Approximate values from a learned model for real and hypothetical materials (not calculations)

formula & method & remark & formation energy per atom [eV/atom] \\
\hline
glassy SiO$_{2}$-La$_{2}$O$_{3}$ (molar ratio 95.3:4.7) & ML-r2SCAN meta-GGA & a learned potential made the glass & -3.0 \\
glassy Se$_{55}$Sb$_{17}$As$_{16}$Ga$_{12}$ & ML-r²SCAN+D3 & a learned potential made the glass & -0.2 \\
glassy Se$_{40}$Ge$_{27}$Sb$_{26}$As$_{7}$ & ML-r²SCAN+D3 & a learned potential made the glass & -0.1 \\
amorphous Ta38S36La26 oxynitride with 40% N & ML-r2SCAN meta-GGA & a learned potential made the glass & -2.2 \\
glassy As$_{49}$Se$_{42}$Si$_{9}$ & ML-r²SCAN+D3 & a learned potential made the glass & -0.1 \\
amorphous Sb30Se70 & ML-r²SCAN+D3 & a learned potential made the glass & -0.1 \\
glassy Te$_{59}$S$_{21}$Se$_{8}$Sb$_{7}$Si$_{5}$ & ML-r²SCAN+D3 & a learned potential made the glass & 0.0 \\
amorphous Si55Ge7Se38 & ML-r²SCAN+D3 & a learned potential made the glass & -0.2 \\
glassy Al$_{0.53}$Si$_{0.41}$Ti$_{0.06}$O$_{1.51}$N$_{0.15}$ & ML-r2SCAN meta-GGA & a learned potential made the glass & -2.8 \\
glassy SiO$_{2}$–La$_{2}$O$_{3}$–TiO$_{2}$ (47.9 mol% SiO$_{2}$, 22.7 mol% La$_{2}$O$_{3}$, 29.4 mol% TiO$_{2}$) & ML-r2SCAN meta-GGA & a learned potential made the glass & -3.3 \\
amorphous Si57Y23Sr20 oxynitride with 5% N & ML-r2SCAN meta-GGA & a learned potential made the glass & -3.1 \\
glassy Al$_{0.53}$Si$_{0.32}$La$_{0.15}$O$_{1.4}$N$_{0.17}$ & ML-r2SCAN meta-GGA & a learned potential made the glass & -2.9 \\
glassy SiO$_{2}$–MgO–Al$_{2}$O$_{3}$ (60.2 mol% SiO$_{2}$, 26.1 mol% MgO, 13.6 mol% Al$_{2}$O$_{3}$) & ML-r2SCAN meta-GGA & a learned potential made the glass & -3.0 \\
amorphous Si64Y27La9 oxide & ML-r2SCAN meta-GGA & a learned potential made the glass & -3.2 \\
glassy S$_{48}$As$_{44}$Se$_{8}$ & ML-r²SCAN+D3 & a learned potential made the glass & 0.0 \\
glassy Te$_{57}$Si$_{16}$Ge$_{14}$Se$_{13}$ & ML-r²SCAN+D3 & a learned potential made the glass & 0.0 \\
glassy Si$_{0.74}$La$_{0.26}$O$_{1.14}$N$_{0.49}$ & ML-r2SCAN meta-GGA & a learned potential made the glass & -2.5 \\
glassy Te$_{49}$Se$_{23}$Sb$_{22}$Si$_{6}$ & ML-r²SCAN+D3 & a learned potential made the glass & -0.1 \\
glassy Se$_{39}$Te$_{26}$Ge$_{24}$Mg$_{11}$ & ML-r²SCAN+D3 & a learned potential made the glass & -0.2 \\
glassy Te$_{85}$Mg$_{8}$Se$_{7}$ & ML-r²SCAN+D3 & a learned potential made the glass & 0.0 \\
glassy Se$_{69}$Bi$_{21}$Sb$_{10}$ & ML-r²SCAN+D3 & a learned potential made the glass & -0.2 \\
amorphous Sb66Ti34 oxide & ML-r2SCAN meta-GGA & a learned potential made the glass & -2.1 \\
glassy MgO-SiO$_{2}$-La$_{2}$O$_{3}$ (molar ratio 80.9:12.8:6.4) & ML-r2SCAN meta-GGA & a learned potential made the glass & -3.0 \\
glassy Se$_{50}$As$_{24}$Ge$_{16}$Te$_{10}$ & ML-r²SCAN+D3 & a learned potential made the glass & -0.1 \\